ordered Ga₀.₅Al₀.₅N [Pmc2₁], N_Ga | ML-DD-RSH-CAM (remark: further charges may be stable) | transition level above valence band (+1/0) 2.55 eV